A fitted model's guesses:

ML-r²SCAN+rVV10 run on Cs3Ni2Sn8Se8Br9 in R3m finished: predicted band-gap energy = 0.56 eV